Estimated by a model fitted to DFT

Calculations on cubic YRh2 (111) with a hexagonal Nb2AlC (0001) overlayer with ML-predicted r2SCAN+rVV10 yield a separation work of 3.96 J/m2.
With ML-predicted r2SCAN+rVV10, we obtain for hexagonal Ru (0001) with a cubic La (100) overlayer a separation work of 3.57 J/m2.
Calculations on monoclinic Ba2ZnO3 (001) with a rhombohedral As (0001) overlayer with ML-predicted r2SCAN+rVV10 (remark: this method failed a lab check: work of separation) yield a separation work of 0.58 J/m2.
With ML-predicted r2SCAN+rVV10, we obtain for tetragonal CsAuCl3 (001) with a HfO2 (100) (Pca2_1) overlayer a separation work of 0.37 J/m2.
With ML-predicted r2SCAN+rVV10, we obtain for the GeO2 (0001) (quartz type)–Hf (0001) interface (remark: this method failed a lab check: a work of adhesion's change between two substrates) an ideal work of separation (W_sep) of 1.86 J/m2.
With ML-predicted r2SCAN+rVV10, we obtain for tetragonal SnO (001) with a cubic ThSe (100) overlayer (remark: this method failed a lab check: work of separation) a separation work of 0.57 J/m2.
With ML-predicted r2SCAN+rVV10, we obtain for orthorhombic SrRuO3 (010) with an orthorhombic ScGe2 (010) overlayer a separation work of 4.85 J/m2.
Calculations on Ibam SiSe2(010) on P-3m1 Hf2N2S(0001) with ML-predicted r2SCAN+rVV10 yield a separation work of 0.25 J/m2.